Learned estimates of DFT results (not simulated directly)

Ba2NiRhO6(111) surface (Fm-3m, No. 225), from the bulk band edges by ML-HSE06 -> valence band maximum below the vacuum level 5.3 eV
Li2CaTiO4(001) surface (I-42m, No. 121), from the bulk band edges by ML-r²SCAN -> valence band maximum below the vacuum level 5.3 eV
NaInO2(10-11) surface (P6_3/mmc, No. 194), from the bulk band edges by ML-HSE06 -> valence band maximum below the vacuum level 5.7 eV
Mg2As2O5(111) surface (P-1, No. 2), from the bulk band edges by ML-r²SCAN -> valence band maximum below the vacuum level 5.9 eV
scheelite ThGeO4(101) surface, from the bulk band edges by ML-r²SCAN -> valence band maximum below the vacuum level 6.6 eV
Rb2RaCd2O4(100) surface (C2/m, No. 12), from the bulk band edges by ML-HSE06 -> valence band maximum below the vacuum level 3.7 eV
Na3WF6(010) surface (P2_1/c, No. 14), from the bulk band edges by ML-HSE06 -> valence band maximum below the vacuum level 5.1 eV
Li2AgF6(11-1) surface (P-1, No. 2), from the bulk band edges by ML-HSE06 -> valence band maximum below the vacuum level 10.1 eV
Y4O4Se3(111) surface (Amm2, No. 38), from the bulk band edges by ML-r²SCAN -> valence band maximum below the vacuum level 4.9 eV
BNb3O9 (P21/m), (10-1) surface, from the bulk band edges by ML-r²SCAN -> valence band maximum below the vacuum level 7.8 eV
Be3Hg4SeS6 (Cmcm), (010) surface, from the bulk band edges by ML-r2SCAN+rVV10 -> valence band maximum below the vacuum level 6.0 eV
MgPt3O6(021) surface (Cmmm, No. 65), from the bulk band edges by ML-r²SCAN -> valence band maximum below the vacuum level 5.6 eV
Pd3Sc2S6 (Im-3m), (110) surface, from the bulk band edges by ML-HSE06 -> valence band maximum below the vacuum level 6.3 eV
Ca4TiSi4Sn3O20(120) surface (Cm, No. 8), from the bulk band edges by ML-r²SCAN -> valence band maximum below the vacuum level 7.5 eV
Na8Bi2PdO10 (C2/m), (001) surface, from the bulk band edges by ML-r²SCAN -> valence band maximum below the vacuum level 3.7 eV
Ba3SiO5 (P4/ncc), (100) surface, from the bulk band edges by ML-HSE06 -> valence band maximum below the vacuum level 3.5 eV
K2ReO3Br3(100) surface (Pnma, No. 62), from the bulk band edges by ML-HSE06 -> valence band maximum below the vacuum level 6.9 eV
ordered Sn0.5Ge0.5SeS(01-1) surface (P-1, No. 2), from the bulk band edges by ML-HSE06 -> valence band maximum below the vacuum level 6.7 eV
BaSc2ZnSe5(102) surface (I4/mcm, No. 140), from the bulk band edges by ML-r²SCAN -> valence band maximum below the vacuum level 5.2 eV
Al24RuB7N32(023) surface (P-1, No. 2), from the bulk band edges by ML-HSE06 -> valence band maximum below the vacuum level 5.3 eV
LiGa2SSe2(116) surface (I-4m2, No. 119), from the bulk band edges by ML-r²SCAN -> valence band maximum below the vacuum level 5.6 eV
KRbHg2GeI4 (Pm-3m), (100) surface, from the bulk band edges by ML-HSE06 -> valence band maximum below the vacuum level 4.5 eV
Sn(SCSb)F(001) surface (Pnma, No. 62), from the bulk band edges by ML-HSE06 -> valence band maximum below the vacuum level 5.2 eV
Ca3Sn2O7(100) surface (Cmcm, No. 63), from the bulk band edges by ML-HSE06 -> valence band maximum below the vacuum level 5.7 eV
Ga4SnSb2Se(101) surface (I-42m, No. 121), from the bulk band edges by ML-r2SCAN+rVV10 -> valence band maximum below the vacuum level 4.7 eV
Na2CdOF2(103) surface (I4/mmm, No. 139), from the bulk band edges by ML-HSE06 -> valence band maximum below the vacuum level 4.4 eV
AgIn2PTe2(001) surface (I-4m2, No. 119), from the bulk band edges by ML-HSE06 -> valence band maximum below the vacuum level 5.0 eV
BaSrYBiO6(310) surface (P4_2/n, No. 86), from the bulk band edges by ML-HSE06 -> valence band maximum below the vacuum level 6.8 eV
Cu2SiP2(001) surface (P2_1/c, No. 14), from the bulk band edges by ML-HSE06 -> valence band maximum below the vacuum level 5.2 eV
BaMgSi2O7(103) surface (I4/m, No. 87), from the bulk band edges by ML-HSE06 -> valence band maximum below the vacuum level 7.7 eV
ordered Cd0.5Zn0.5Se(101) surface (I-42d, No. 122), from the bulk band edges by ML-r²SCAN -> valence band maximum below the vacuum level 6.1 eV
Mg2InAlO5(112) surface (Cmcm, No. 63), from the bulk band edges by ML-HSE06 -> valence band maximum below the vacuum level 7.0 eV